Learned estimates of DFT results for real and hypothetical materials

[ML-r2SCAN] K2CdGeS4 in Pmn21: C12 = 18 GPa
[ML-r2SCAN] AgBa2Ga4Pd3 in #115: smallest principal plasma frequency = 3.12 eV
[ML-r2SCAN] Rb6MgO4 in P63mc: hole eff. mass (ab plane) = 7.1 m0
[ML-r2SCAN] Mg2N2OTi in #36: frequency of the highest polar LO mode = 896 cm⁻¹
[ML-r2SCAN] Ge2Ti3Y in #42: absorptive part of the interband relative permittivity at 3 eV = 13.4
[ML-r2SCAN] Ca3LaMg4 in #123: real part of the relative permittivity at 633 nm = -6.2
[ML-r2SCAN] SrGa6Si2Ge2 in P-6m2: C11 = 106 GPa
[ML-r2SCAN + spin-orbit coupling] AsBe2Hg2RbSb2 in #143: valence-band spin-splitting coefficient α = 0.4383 eV Å
[ML-r2SCAN shifted to the HSE06 gap] BaO6PtTe in #149: index of refraction at 589 nm = 2.03
[ML-r2SCAN] NaSr3Ba3(BO3)3F4 in R3m: specific isochoric heat capacity c_v at T = 298 K = 0.463 J/(g K)
[ML-r2SCAN] Rb2Mo2Se7 in Cmce: magnetic moment = 0.000 μB/atom
[ML-r2SCAN shifted to the HSE06 gap] Bi2Te2S5(TeS3)2 in P21/c: threshold energy for direct absorption of 10 per micrometer = 2.31 eV
[ML-r2SCAN+rVV10] Cd3Na2S6 in #115: cohesive energy (E_coh) = 2.93 eV/atom
[ML-r2SCAN] Ag2Al2Pt7SnY6 in #139: hydrostatic bulk modulus = 118 GPa
[ML-r2SCAN] Ag2Ga3Sn in Cmcm: spin-orbit-corrected cohesive energy E_coh = 2.76 eV/atom
[ML-r2SCAN] Sc4Os3Pt in P4/mmm: absorptive part of the interband relative permittivity at 0.5 eV = 59
[ML-r2SCAN] Au15S5Sn18Zn2 in #107: maximum plasma frequency = 3.76 eV
[ML-r2SCAN] La3N4Al2 in C2/m: lowest principal unscreened plasma frequency = 1.73 eV
[ML-r2SCAN] AuIrNbTi in #12: λ at the reflectance dip = 467 nm
[ML-r2SCAN+rVV10] silver pertechnetate in #88: cohesive energy (E_coh) = 4.71 eV/atom
[ML-r2SCAN] NdOPPu in #26: density ρ = 8.27 g/cc
[ML-r2SCAN] Ga6In4Mg8Zr9 in #12: spin-orbit-corrected cohesive energy E_coh = 3.67 eV/atom
[ML-r2SCAN] Ag4As4O2Y3 in #139: 633 nm reflectance = 35.2 %
[ML-r2SCAN] barium indium niobate in #4: DOS-weighted average phonon frequency ω_av = 287 cm⁻¹
[ML-r2SCAN+U] NiO9Sb2Sr3 in #164: electron effective mass along c = 0.30 m0
[ML-r2SCAN] Cs2AgInSb2Te2Se4 in C2/m: magnetic moment = 0.000 μB/atom
[ML-r2SCAN] AsMg2Zr in #123: real part of the relative permittivity at 633 nm = 3.2
[ML-r2SCAN + spin-orbit coupling] Ge3(BO3)2 in C2/m: conduction band spin splitting parameter α_c = 0.0000 eV Å
[ML-r2SCAN] neodymium(III) phosphate in #180: effective hole mass along the crystallographic c axis = 2.76 m0
[ML-r2SCAN] AgGa3La2Pt4 in #115: root-mean-square Fermi velocity = 5.07 ×10⁵ m/s
[ML-PBEsol+U] lanthanum metaborate in #15: frequency of the highest polar LO mode = 1527 cm⁻¹
[ML-HSE06 + spin-orbit coupling] AlP/In0.25Ga0.75P on GaAs(001): estimated energy gap of AlP = 1.88 eV